## InP/AlAs on Zn0.75Cd0.25Se(001)
ML-HSE06 + SOC results
remark: this method failed a lab check
barrier height for electrons going from InP to AlAs: 0.33 eV

## ZnCdTe (18.75% Zn)/CdMgTe (81.25% Cd) heterojunction (substrate: InSb(110))
ML-HSE06 + SOC results
remark: this method failed a lab check
barrier height for electrons going from Zn0.1875Cd0.8125Te to Cd0.8125Mg0.1875Te: 0.16 eV

## Al0.0625Ga0.9375As0.4375Sb0.5625/InAsP (43.75% P) heterojunction (substrate: InP(001))
ML-HSE06 + SOC results
remark: this method failed a lab check
barrier height for electrons going from Al0.0625Ga0.9375As0.4375Sb0.5625 to InAs0.5625P0.4375: -0.51 eV

## GaSb/In0.3125Al0.6875As0.5Sb0.5 on GaSb(001)
ML-HSE06 + SOC results
remark: this method failed a lab check
barrier height for electrons going from GaSb to In0.3125Al0.6875As0.5Sb0.5: 0.17 eV

## In0.1875Ga0.8125As0.6875Sb0.3125/AlAs0.625Sb0.375 on InP(001)
ML-HSE06 + SOC results
remark: this method failed a lab check
barrier height for electrons going from In0.1875Ga0.8125As0.6875Sb0.3125 to AlAs0.625Sb0.375: 0.55 eV

## ZnSTe (50% Te)/AlGaAs (62.5% Al) heterojunction (substrate: GaAs(110))
ML-HSE06 + SOC results
remark: this method failed a lab check
barrier height for electrons going from ZnS0.5Te0.5 to Al0.625Ga0.375As: -0.04 eV

## InGaAs (50% In)/ZnSeTe (37.5% Te) heterojunction (substrate: InP(001))
ML-HSE06 + SOC results
remark: this method failed a lab check
barrier height for electrons going from In0.5Ga0.5As to ZnSe0.625Te0.375: 0.77 eV

## AlGaAs (31.25% Al)/ZnMgSe (56.25% Zn) heterojunction (substrate: InP(110))
ML-HSE06 + SOC results
remark: this method failed a lab check
barrier height for electrons going from Al0.3125Ga0.6875As to Zn0.5625Mg0.4375Se: 0.26 eV

## InAlAs (62.5% In)/AlAsSb (18.75% Sb) heterojunction (substrate: GaAs(110))
ML-HSE06 + SOC results
remark: this method failed a lab check
barrier height for electrons going from In0.625Al0.375As to AlAs0.8125Sb0.1875: 0.11 eV

## InAlN (25% In)/AlN heterojunction (substrate: AlN(0001))
ML-HSE06 + SOC results
remark: this method failed a lab check
barrier height for electrons going from In0.25Al0.75N to AlN: 1.48 eV

## In0.5Al0.5As0.8125Sb0.1875/AlGaSb (50% Al) heterojunction (substrate: GaSb(001))
ML-HSE06 + SOC results
remark: this method failed a lab check
barrier height for electrons going from In0.5Al0.5As0.8125Sb0.1875 to Al0.5Ga0.5Sb: 0.70 eV

## Zn0.625Mg0.375S/MgS on GaAs(001)
ML-HSE06 + SOC results
remark: this method failed a lab check
barrier height for electrons going from Zn0.625Mg0.375S to MgS: 0.33 eV